Source of all values: a machine-learned model estimating the named method's output, not calculations or measurements. Some random noise has been added.

Q: What is the ML-r2SCAN segregation energy (dopant energy at the best interface site minus that inside the semiconductor) for interstitial Zr at the interface of SiGe3(001) with an overlayer of amorphous Y0.8Ta0.2O1.7 (remark: an idealized interface; a learned potential made the glass)? A: -5.4 eV.
Within the ML-r2SCAN approximation, the interface segregation energy (referenced to the dopant inside the semiconductor, negative if the best interface site attracts it) for one Pt atom in an interstitial position at the CoSi2/Si(110) interface (remark: an idealized interface) takes the value about -1.0 eV.
Method: ML-r2SCAN; property: segregation energy (minimum dopant energy over interface sites minus its energy within the semiconductor); structure: a substitutional N atom at the Na/SiGe(110) interface (remark: an idealized interface); value: -2.2 eV.
According to ML-r2SCAN, the segregation energy (negative when the best interface site is more stable than a site inside the semiconductor) for one N atom in an interstitial position at the Si(001) face beneath a layer of Sc3Si5 (remark: an idealized interface) equals -2.01 eV.
Note on S on a host lattice site at the boundary between Si(001) and a film of PtSn2 (remark: an idealized interface): bulk-to-interface segregation energy with ML-r2SCAN is about -2.2 eV.
Question: For Ge occupying one Si site at the buried interface of ErSi (CrB type)-covered Si(110) (remark: an idealized interface), what is the minimum segregation energy (interface minus semiconductor interior, at the most favourable site) in ML-r2SCAN? Answer: 0.1 eV.
The value we adopt for the ML-r2SCAN interfacial segregation energy (energy at the preferred interface site, taking the semiconductor interior as zero) of the Mg/Si(001) interface with an interstitial Cl atom (remark: an idealized interface) is about -3.05 eV.
For the segregation energy (energy change on moving the dopant from inside the semiconductor to its most stable interface site) of one Zr atom in an interstitial position at the Si(001) face beneath a layer of amorphous Ga0.7La0.3O1.5 (remark: an idealized interface; a learned potential made the glass), ML-r2SCAN yields -3.0 eV.
ML-r2SCAN | interstitial Au at the interface between VGe2 and Si(110) (remark: an idealized interface) | dopant segregation energy | -2.3 eV
For substitutional Se on the Si site located at the Si(111)/Pb boundary (remark: an idealized interface), the bulk-to-interface segregation energy at the ML-r2SCAN level of theory is -2.1 eV.
The entry for the Cr interstitial located at the SiGe(110)/NiSi2 boundary (remark: an idealized interface) records the ML-r2SCAN segregation energy (negative when the best interface site is more stable than a site inside the semiconductor) as -2.6 eV.
For reference, the ML-r2SCAN interface segregation energy (lowest-energy interface site minus semiconductor bulk site) for Ag (fcc) on SiGe(001) with one Be atom in place of a host Si atom at the interface (remark: an idealized interface) is -0.5 eV.
ML-r2SCAN puts the segregation energy (final minus initial energy as the dopant leaves the semiconductor interior for the best interface site) for a substitutional Al atom where amorphous Ca0.8Ge0.2O1.2 meets SiGe(001) (remark: an idealized interface; a learned potential made the glass) at about -0.9 eV.
The table lists the ML-r2SCAN best-site segregation energy (interface minus semiconductor interior) for an interstitial Sc atom placed at the VIr3-on-Si(111) interface (remark: an idealized interface) as about -3.1 eV.
Within ML-r2SCAN, the solute segregation energy (energy with the dopant at its preferred interface site less that with it in the semiconductor) for the F interstitial at the interface of Ge(110) with an overlayer of TaGe2 (CrSi2 type) (remark: an idealized interface) comes to -0.5 eV.
The bulk-to-interface segregation energy obtained with ML-r2SCAN for the Ni interstitial at the interface that Si(110) forms with Hf2Cu (remark: an idealized interface) is about -1.1 eV.
Property: solute segregation energy (energy with the dopant at its preferred interface site less that with it in the semiconductor); system: Te substituting for Si at the plane of contact between Pt2Sn3 (relaxed from COD 1522860) and Si(111) (remark: an idealized interface); ML-r2SCAN value: -1.8 eV.
